Estimates for ideal, clean interfaces

Crystal & Theory & W_sep [J/m2] \\
\hline
TlCl(110) [Pm-3m] on TbNiSb(100) [F-43m] & ML-predicted r2SCAN+rVV10 & 0.87 \\
Cu3PSe4(010) [Pmn21] on MgMoN2(0001) [P63/mmc] & ML-predicted r2SCAN+rVV10 & 1.79 \\